Estimates for ideal, clean interfaces

## Ba2MgWO6(100)/CaGeN2(001) stack
ML-estimated r2SCAN+rVV10 results
work of separation: 2.6 J/m2

## Pnnm Zr2Se(100) on Fm-3m Au(100)
ML-estimated r2SCAN+rVV10 results
work of separation: 2.2 J/m2

## Ca2Ta2O7(100)/CdO(100) stack
ML-estimated r2SCAN+rVV10 results
work of separation: 0.9 J/m2

## TiH2(101)/NiAl(111) stack
ML-estimated r2SCAN+rVV10 results
work of separation: 2.7 J/m2

## Be(0001)/LaBi(100) stack
ML-estimated r2SCAN+rVV10 results
work of separation: 1.4 J/m2

## ScNiSb(110)/Y2Si2O7(010) stack
ML-estimated r2SCAN+rVV10 results
work of separation: 1.1 J/m2

## MnIr(110)/Ti2N(210) stack
ML-estimated r2SCAN+rVV10 results
work of separation: 4.2 J/m2

## AlB2(10-12)/PdCu3(110) stack
ML-estimated r2SCAN+rVV10 results
work of separation: 3.4 J/m2

## Cmce Bi2TeO6(110) on Pca21 Bi2MoO6(110)
ML-estimated r2SCAN+rVV10 results
work of separation: 1 J/m2

## C2/c Pd5B2(100) on P63/mmc NiAs(10-10)
ML-estimated r2SCAN+rVV10 results
work of separation: 2.7 J/m2

## V2C(110)/TaN(10-10) [P-62m] stack
ML-estimated r2SCAN+rVV10 results
work of separation: 4.8 J/m2

## Ru2Si(100)/BaBr2(001) stack
ML-estimated r2SCAN+rVV10 results
remark: this method failed a lab check: work of separation
work of separation: 0.9 J/m2

## I4/mmm Hf3Te2(001) on Cmcm La3TaO7(001)
ML-estimated r2SCAN+rVV10 results
remark: this method failed a lab check: work of separation
work of separation: 0.5 J/m2

## RbDyO2(0001)/Li2S(111) stack
ML-estimated r2SCAN+rVV10 results
work of separation: 0.2 J/m2

## Pd3B(001)/MgPd(110) stack
ML-estimated r2SCAN+rVV10 results
work of separation: 3 J/m2

## Sr2Ru3O10(100)/PdCoO2(0001) stack
ML-estimated r2SCAN+rVV10 results
work of separation: 2.1 J/m2